Estimated by a model fitted to DFT

ML-estimated r²SCAN+rVV10 gives hexagonal Sr(0001)/B2 YAg(100) a work of interfacial separation of 1.68 J m⁻².
ML-estimated r²SCAN+rVV10 predicts that Pca21 ZrO2(100) on Pnma GdGaO3(100) has a work of interfacial separation of 2.2 J m⁻².
ML-estimated r²SCAN+rVV10 predicts that orthorhombic Ag3Sn(100)/orthorhombic CoB(001) has a work of interfacial separation of 2.74 J m⁻².
ML-estimated r²SCAN+rVV10 predicts that trigonal SrZn2P2(0001)/cubic InP(111)B has a work of interfacial separation of 1.2 J m⁻².
ML-estimated r²SCAN+rVV10 predicts that trigonal TiS2(0001)/tetragonal GeO2(110) has a work of interfacial separation of 0.27 J m⁻².
ML-estimated r²SCAN+rVV10 gives bcc V(110)/trigonal Zr5Te6(11-20) a work of interfacial separation of 2.77 J m⁻².
ML-estimated r²SCAN+rVV10 predicts that bcc K(111)/tetragonal Si3Ge(110) [diamond structure (100)] (remark: this method failed a lab check: work of separation) has a work of interfacial separation of 1.53 J m⁻².
ML-estimated r²SCAN+rVV10 gives orthorhombic TiSi(110)/scheelite CaWO4(001) (remark: this method failed a lab check: work of separation) a work of interfacial separation of 0.82 J m⁻².
ML-estimated r²SCAN+rVV10 predicts that CuZn(110) on BaO(001) (rock salt structure) (remark: this method failed a lab check: a work of adhesion's change between two substrates) has a work of separation (WoS) of 0.86 J m⁻².
ML-estimated r²SCAN+rVV10 predicts that Fd-3m SrPd2(111) on P4/mbm Hf3Ge2(110) has a work of interfacial separation of 2.9 J m⁻².
ML-estimated r²SCAN+rVV10 gives rhombohedral B(10-11)/rhombohedral KErTe2(10-14) a work of interfacial separation of 1.62 J m⁻².
ML-estimated r²SCAN+rVV10 predicts that fluorite-type HgF2(110)/monoclinic MgV2O6(001) has a work of interfacial separation of 0.67 J m⁻².
ML-estimated r²SCAN+rVV10 predicts that Fm-3m Co(110) on P63/m Nb3S4(11-20) has a work of interfacial separation of 1.91 J m⁻².
ML-estimated r²SCAN+rVV10 predicts that cubic LiZn(100)/cubic ZnGa2O4(100) (remark: this method failed a lab check: work of separation) has a work of interfacial separation of 2.59 J m⁻².
ML-estimated r²SCAN+rVV10 predicts that rhombohedral SrSn2As2(0001)/orthorhombic GeS(001) (remark: this method failed a lab check: work of separation) has a work of interfacial separation of 0.37 J m⁻².
ML-estimated r²SCAN+rVV10 predicts that P63/mcm Y5Si3(0001) on P-6m2 WC(10-10) has a work of interfacial separation of 3.02 J m⁻².
ML-estimated r²SCAN+rVV10 predicts that P6/mmm YSi2(11-20) on P-421m BaS3(001) (remark: this method failed a lab check: work of separation) has a work of interfacial separation of 0.97 J m⁻².
ML-estimated r²SCAN+rVV10 gives sulvanite-type Cu3TaTe4(100)/cubic ScF3(110) a work of interfacial separation of 0.34 J m⁻².
ML-estimated r²SCAN+rVV10 predicts that fcc Rh(111)/ilmenite-type CaSnO3(0001) (remark: this method failed a lab check: work of separation) has a work of interfacial separation of 0.87 J m⁻².
ML-estimated r²SCAN+rVV10 predicts that hexagonal MgB2(10-11)/cubic ZrO2(111) (remark: this method failed a lab check: work of separation) has a work of interfacial separation of 1.31 J m⁻².
ML-estimated r²SCAN+rVV10 gives tetragonal CoPt(101)/rhombohedral RbErS2(10-14) (remark: this method failed a lab check: work of separation) a work of interfacial separation of 1.25 J m⁻².
ML-estimated r²SCAN+rVV10 gives orthorhombic V3B4(001)/orthorhombic RuSb2(101) (remark: this method failed a lab check: work of separation) a work of interfacial separation of 3.49 J m⁻².
ML-estimated r²SCAN+rVV10 gives cubic Sc3InN(100)/cubic TaN(100) a work of interfacial separation of 3.98 J m⁻².
ML-estimated r²SCAN+rVV10 gives cubic PtAl(111)/cubic CoAl2O4(111) (remark: this method failed a lab check: work of separation) a work of interfacial separation of 2.12 J m⁻².